Surrogate-model predictions

Crystal; Case; Functional; Migration barrier [eV]
3C-SiC; Co interstitial migration, net charge 0; ML-estimated r2SCAN meta-GGA; 1.77